| Crystal | Method | Remark | ΔE$_{form}$ [eV/atom] |
|---|---|---|---|
| amorphous 32.1In$_{2}$O$_{3}$-28.6ZnO-28.6WO$_{3}$-10.7Ga$_{2}$O$_{3}$ (mol%) | ML-r2SCAN+rVV10 | a learned potential made the glass | -1.91 |
| amorphous 60B$_{2}$O$_{3}$-30.4SiO$_{2}$-9.6ZnO (mol%) | ML-r2SCAN+rVV10 | a learned potential made the glass | -2.58 |
| amorphous N77Mg23 oxide | ML-r2SCAN+rVV10 | a learned potential made the glass | -1.46 |
| amorphous 78WO$_{3}$-22HfO$_{2}$ (mol%) | ML-r2SCAN+rVV10 | a learned potential made the glass | -2.51 |